Estimated by a model fitted to DFT

Q: What does ML-estimated HSE06 give for the As_C-Cd_C complex in 3C-SiC (remark: shallow levels aren't counted)?
A: The thermodynamic +2/+1 level above the valence band is 0.36 eV.

Q: What does ML-estimated HSE06 give for F on the O site paired with a K_i interstitial in monoclinic HfO2?
A: The binding energy associated with F_O(+1) + K_i(-1) → F_O–K_i(0) is 0.75 eV.